Estimates, from a fitted model

For each compound: ML-estimated lattice parameter a [nm]; ML-estimated thermal conductivity [W/(m K)]
BaCa0.02Sr1.98MgSi2O8 (No. 147): 0.578 2.37
Zr0.03Ti0.97W2 (No. 139): 0.471 48.4
LiIn2Se3Br (No. 225): 0.78 1.15
Cs3PtF7 (No. 127): 0.80 0.70
SrTe3S8 (No. 84): 0.92 1.03
NdCu0.32In1.68 (No. 194): 0.76 13.2
GdGaAu (No. 189): 0.73 10.4
LiCrFeF6 (P42/mnm): 0.519 2.37
Tb0.41Yb0.59Al3 (Pm-3m): 0.443 32.8
Bi0.8B1.2Te3 (R-3m): 0.72 1.16
LuNi3 (No. 221): 0.401 21.9
Y3Ni0.5SiS6.94Te0.06 (No. 173): 0.99 1.29
Zn2SmSbO6 (Fm-3m): 0.71 3.07
HfZrTaMoC4 (Fm-3m): 0.448 16.7
Mg2.7Co0.3Ga8FeSi6 (No. 189): 0.82 12.3
ZrSe (No. 123): 0.354 13.4
Sr3V2O3I4 (No. 173): 0.509 1.47
KSr2Ta3O10 (No. 123): 0.401 2.10
La0.05Zr0.95N0.91 (No. 225): 0.535 42.3
Gd5B6Rh19 (No. 191): 0.452 13.4
Na10Sn3Pd6 (No. 136): 0.88 22.2
CeAgSb (No. 194): 0.462 1.43
SrZnBi2 (No. 139): 0.448 14.5
K5Sc3F14 (No. 128): 0.601 2.47